{"formula": "monoclinic LiVF₆", "sg": "C2/m", "xc": "ML-r2SCAN+rVV10 shifted to the HSE06 gap", "n_∞": 1.68}
{"formula": "ZrOs/Si(111) Schottky junction, with Se segregation", "xc": "ML-r2SCAN with HSE06 band edges", "remark": "this method failed a lab check", "barrier height Φ_Bp [eV]": 0.78}
{"formula": "hexagonal Nb₂NiY₃", "sg": "P6₃/mmc", "xc": "ML-r²SCAN", "spin polarization of the current [%]": 0}
{"formula": "cubic NiIr₆Cu₆", "sg": "Fd-3m", "xc": "ML-r²SCAN", "vib. free energy (1000 K) [meV per atom]": -396}
{"formula": "orthorhombic RbAu₂SiSe₄", "sg": "I222", "xc": "ML-r2SCAN+rVV10 and r2SCAN", "effective e_33 along the optimum direction [C/m²]": 0.15}
{"formula": "tetragonal La₇Mn₂AlGa₃Ru", "sg": "I-4m2", "xc": "ML-r²SCAN", "square root of the mean-square Fermi velocity [×10⁵ m/s]": 2.09}
{"formula": "cubic V₆GaGe", "sg": "Pm-3", "xc": "ML-r²SCAN", "lowest plasmon energy ħω_pl [eV]": 19.9}
{"formula": "hexagonal SrRu₆Si₄", "sg": "P-6m2", "xc": "ML-r²SCAN", "C44 [GPa]": 109.1}
{"formula": "monoclinic MgCo₆As₃P", "sg": "C2", "xc": "ML-r²SCAN", "reflectance at a wavelength of 550 nm [%]": 50.4}
{"formula": "tetragonal Au₂CoGeS₄", "sg": "I-42m", "case": "at 300 K", "xc": "ML-r²SCAN", "κ_lat (c axis) [W/m-K]": 0.82}
{"formula": "monoclinic Pd₆Ag₃Te", "sg": "P2₁/m", "xc": "ML-r²SCAN", "C66 [GPa]": 36.3}
{"formula": "rhombohedral FrCsNbVF₁₂", "sg": "R-3", "xc": "ML-r2SCAN shifted to the HSE06 gap", "589 nm birefringence": 0.0058}
{"formula": "triclinic CuMn₂SnO₆", "sg": "P1", "xc": "ML-r2SCAN+U", "first-order pressure coefficient of the electronic gap [meV/GPa]": -16}
{"formula": "trigonal Zn₃TeSe₂", "sg": "P3m1", "case": "vacancy on the tellurium sublattice (V_Te), in the growth that favours it most", "xc": "ML-r2SCAN+rVV10 with HSE06 band edges", "remark": "further charges may be stable", "energy of formation for net charge 0 with the electron chemical potential at the VBM [eV]": 1.69}
{"formula": "hexagonal Cr₃MnGaO₇", "sg": "P6₃", "case": "at 300 K", "xc": "ML-r²SCAN", "isochoric heat capacity Cv [MJ/(m³ K)]": 2.92}
{"formula": "tetragonal SrCaLa₂Ru", "sg": "P4/mmm", "xc": "ML-r²SCAN", "solar absorptance of an opaque sample [%]": 43.3}